According to ML-r2SCAN+rVV10, TlO(OH) [Cmc2_1] has a bulk modulus K of 85 GPa.
According to ML-DFT-r2SCAN, Sr7GaSnPdAu3 [I-4m2] has a bulk modulus K of 34.6 GPa.
At the ML-DFT-r2SCAN level, Mg3Al2ZnInRh [P3m1] shows a bulk modulus K of 76 GPa.
According to ML-DFT-r2SCAN, Os2B3 [Imm2] has a bulk modulus K of 345 GPa.
At the ML-r2SCAN+U level, Th7VO16 [P1] shows a bulk modulus K of 163 GPa.
According to ML-r2SCAN+D4, Nd4SbO4I [P-1] has a bulk modulus K of 71 GPa.
According to ML-DFT-r2SCAN, NaCdGe2Se2S3 [P-1] has a bulk modulus K of 20.6 GPa.
At the ML-DFT-r2SCAN level, CuGe4 [R3m] shows a bulk modulus K of 73 GPa.